Cd$_{2}$MgS$_{3}$(100) (space group Cmc2$_{1}$), from the bulk band edges by ML-r2SCAN -> ionization potential 6.65 eV
silicon(IV) selenide(010) (space group P2$_{1}$/c), from the bulk band edges by ML-r2SCAN -> ionization potential 6.28 eV
Na$_{4}$O$_{5}$Pu(130) (space group I4/m), from the bulk band edges by ML-HSE06 -> ionization potential 5.12 eV
copper manganese tin sulfide(120) (space group Pmn2$_{1}$), from the bulk band edges by ML-HSE06 -> ionization potential 5.81 eV
F$_{3}$K$_{2}$NO$_{2}$(120) (space group Pmn2$_{1}$), from the bulk band edges by ML-r2SCAN -> ionization potential 6.04 eV
Y4V3O12 (space group P-1), (-111) surface, from the bulk band edges by ML-r2SCAN -> ionization potential 4.72 eV
Ca3GeSe2S2 (space group Cm), (001) surface, from the bulk band edges by ML-r2SCAN -> ionization potential 4.50 eV
As$_{4}$Ca$_{3}$Ga$_{2}$(10-1) (space group C2/c), from the bulk band edges by ML-r2SCAN -> ionization potential 3.74 eV
CrFeO$_{3}$(0001) (space group R-3), from the bulk band edges by ML-HSE06 -> ionization potential 5.61 eV
C17H20O2 (space group P-1), (100) surface, from the bulk band edges by ML-r2SCAN -> ionization potential 5.16 eV
Cr$_{2}$K$_{2}$NpS$_{6}$(010) (space group C2/m), from the bulk band edges by ML-HSE06 -> ionization potential 5.39 eV
iron orthotantalate(20-1) (space group C2/c), from the bulk band edges by ML-r2SCAN -> ionization potential 7.26 eV
BaFLuO$_{4}$Sr$_{2}$(112) (space group I4/mcm), from the bulk band edges by ML-HSE06 -> ionization potential 3.94 eV
Cr$_{2}$Se$_{5}$Sn(001) (space group Fddd), from the bulk band edges by ML-r²SCAN+rVV10 -> ionization potential 5.43 eV
magnesium dibromide(01-13) (space group P-3m1), from the bulk band edges by ML-HSE06 -> ionization potential 8.07 eV
O$_{5}$Y$_{2}$Zr(001) (space group Cmcm), from the bulk band edges by ML-HSE06 -> ionization potential 5.51 eV
NaTaOCl4 (space group C2), (100) surface, from the bulk band edges by ML-r2SCAN -> ionization potential 8.11 eV
Ag$_{6}$I$_{20}$Li$_{4}$Zn$_{5}$(10-1) (space group P2/m), from the bulk band edges by ML-HSE06 -> ionization potential 6.42 eV
Ag3KO2 (space group R-3m), (10-11) surface, from the bulk band edges by ML-HSE06 -> ionization potential 4.26 eV
Ag$_{2}$AlInS$_{3}$Se(110) (space group P1), from the bulk band edges by ML-HSE06 -> ionization potential 6.52 eV
MgPtTeO6 (space group P-31c), (0001) surface, from the bulk band edges by ML-HSE06 -> ionization potential 8.55 eV
gallium monoarsenide(11-20) (space group P6$_{3}$mc), from the bulk band edges by ML-r²SCAN+rVV10 -> ionization potential 5.03 eV
C$_{2}$CoO$_{6}$Sr(1-11) (space group P-1), from the bulk band edges by ML-HSE06 -> ionization potential 6.47 eV
BiSc3O6 (space group Ia-3), (111) surface, from the bulk band edges by ML-HSE06 -> ionization potential 5.53 eV